Machine-learning estimates for known or invented materials.

1. Co2Si [Pnma]: ML-r2SCAN meta-GGA (remark: without LO-TO splitting) highest optical phonon frequency at Γ 419 cm^-1
2. Ge₇Mg₁₄NiS₃₂Sc₂ [P1̄]: ML-r2SCAN meta-GGA (remark: without LO-TO splitting) highest optical phonon frequency at Γ 417 cm^-1
3. Ga₂RhZn [Cmcm]: ML-r2SCAN meta-GGA (remark: without LO-TO splitting) highest optical phonon frequency at Γ 258 cm^-1
4. SmLuO3 [Pnma]: ML-r²SCANh (remark: without LO-TO splitting) highest optical phonon frequency at Γ 649 cm^-1
5. As₂GaSc [Amm2]: ML-r²SCAN+rVV10 (remark: without LO-TO splitting) highest optical phonon frequency at Γ 279 cm^-1
6. AsLiMg [F4̄3m]: ML-r²SCAN+rVV10 (remark: without LO-TO splitting) highest optical phonon frequency at Γ 326 cm^-1
7. Ag₆Cu₃NbO₁₆V₃ [P1̄]: ML-r2SCAN meta-GGA (remark: without LO-TO splitting) highest optical phonon frequency at Γ 887 cm^-1
8. Ca2Hf2SiGeO10 [C2/c]: ML-r²SCANh (remark: without LO-TO splitting) highest optical phonon frequency at Γ 960 cm^-1
9. Ge2BiZrO6 [P2/m]: ML-r2SCAN meta-GGA (remark: without LO-TO splitting) highest optical phonon frequency at Γ 794 cm^-1
10. N₃O₃Sc₅ [Pmm2]: ML-r2SCAN meta-GGA (remark: without LO-TO splitting) highest optical phonon frequency at Γ 677 cm^-1
11. GaNd₃NiS₇ [P6₃]: ML-r2SCAN meta-GGA (remark: without LO-TO splitting) highest optical phonon frequency at Γ 387 cm^-1
12. BiCoO₆Y₂ [Cm]: ML-r²SCAN+U (remark: without LO-TO splitting) highest optical phonon frequency at Γ 643 cm^-1
13. Ca₆O₈Ta [Fm3̄m]: ML-r2SCAN meta-GGA (remark: without LO-TO splitting) highest optical phonon frequency at Γ 600 cm^-1
14. MnCl2F8 [P21/c]: ML-r²SCAN+U (remark: without LO-TO splitting) highest optical phonon frequency at Γ 763 cm^-1
15. ErInNa₂S₄ [P2/c]: ML-r2SCAN meta-GGA (remark: without LO-TO splitting) highest optical phonon frequency at Γ 302 cm^-1
16. BaCu₃Fe₂Nb₂O₁₂ [Pn3̄]: ML-r²SCAN+U (remark: without LO-TO splitting) highest optical phonon frequency at Γ 742 cm^-1
17. ordered K₀.₅Na₀.₅V₄AuO₁₂ [P1̄]: ML-r2SCAN meta-GGA (remark: without LO-TO splitting) highest optical phonon frequency at Γ 1046 cm^-1
18. Sr3Zr2O7 [I4/mmm]: ML-r²SCANh (remark: without LO-TO splitting) highest optical phonon frequency at Γ 726 cm^-1
19. TaIO5 [Pm]: ML-r2SCAN meta-GGA (remark: without LO-TO splitting) highest optical phonon frequency at Γ 931 cm^-1
20. Sb₂SeTe₂ [R3̄m]: ML-r²SCAN+rVV10 (remark: without LO-TO splitting) highest optical phonon frequency at Γ 181 cm^-1
21. C₁₄H₁₆N₂OPd [P1̄]: ML-r²SCAN+rVV10 (remark: without LO-TO splitting) highest optical phonon frequency at Γ 3252 cm^-1
22. Lu₆O₁₁Zr [Cmc2₁]: ML-PBE0 (remark: without LO-TO splitting) highest optical phonon frequency at Γ 703 cm^-1
23. Be₂CdTe₃ [Fdd2]: ML-r²SCAN+rVV10 (remark: without LO-TO splitting) highest optical phonon frequency at Γ 490 cm^-1
24. O₆Pb₂PoW [R3m]: ML-HSE06 hybrid DFT (remark: without LO-TO splitting) highest optical phonon frequency at Γ 871 cm^-1